Values estimated by a neural network for known or invented materials (not simulated directly)

melt-quenched amorphous Nb13.7Al9Ge5.4La5.4O66.6; ML-r2SCAN+rVV10 (remark: a learned potential made the glass); mass density 4.58 g/cc
melt-quenched amorphous Nb15.5Si10.4B6.5O64.2N3.4; ML-r2SCAN+rVV10 (remark: a learned potential made the glass); mass density 3.28 g/cc
amorphous B49Ta34Zr17 oxide; ML-r2SCAN+rVV10 (remark: a learned potential made the glass); mass density 4.96 g/cc
melt-quenched amorphous W19.3Pb6.2La4.2O70.3; ML-r2SCAN+rVV10 (remark: a learned potential made the glass); mass density 6.55 g/cc
amorphous Sn79Zr17Ge4 oxide; ML-r2SCAN+rVV10 (remark: a learned potential made the glass); mass density 6.29 g/cc
melt-quenched amorphous B/P-doped ZrO2 (12 cation % B and 11 cation % P); ML-r2SCAN+rVV10 (remark: a learned potential made the glass); mass density 4.82 g/cc
melt-quenched amorphous tin-germanium-silicon-tellurium (5 at.% Sn, 6 at.% Ge, 25 at.% Si and 64 at.% Te); ML-r2SCAN+rVV10 (remark: a learned potential made the glass); mass density 4.69 g/cc
amorphous Zn43Si31W13Sn13 oxide; ML-r2SCAN+rVV10 (remark: a learned potential made the glass); mass density 4.86 g/cc
melt-quenched amorphous Al20.9In11.6Sn6.2O61.2; ML-r2SCAN+rVV10 (remark: a learned potential made the glass); mass density 5.05 g/cc
amorphous tin-iron (63 at.% Sn and 37 at.% Fe); ML-r2SCAN (remark: a learned potential made the glass); mass density 7.30 g/cc
amorphous iron-cobalt-calcium-tungsten (60 at.% Fe, 24 at.% Co, 9 at.% Ca and 7 at.% W); ML-r2SCAN (remark: a learned potential made the glass); mass density 7.79 g/cc
amorphous Al95Hf5 oxynitride with 46% N; ML-r2SCAN+rVV10 (remark: a learned potential made the glass); mass density 3.57 g/cc
melt-quenched amorphous Sn18.2Lu11.6Al6.5O63.6; ML-r2SCAN+rVV10 (remark: a learned potential made the glass); mass density 7.03 g/cc
melt-quenched amorphous silicon-selenium-sulfur (9 at.% Si, 43 at.% Se and 48 at.% S); ML-r2SCAN+rVV10 (remark: a learned potential made the glass); mass density 2.94 g/cc
melt-quenched amorphous (Si0.43Hf0.41Ti0.16)O2; ML-r2SCAN+rVV10 (remark: a learned potential made the glass); mass density 5.25 g/cc
melt-quenched amorphous Si36.8B1.6Mg1.2O27.2N33.3; ML-r2SCAN+rVV10 (remark: a learned potential made the glass); mass density 2.75 g/cc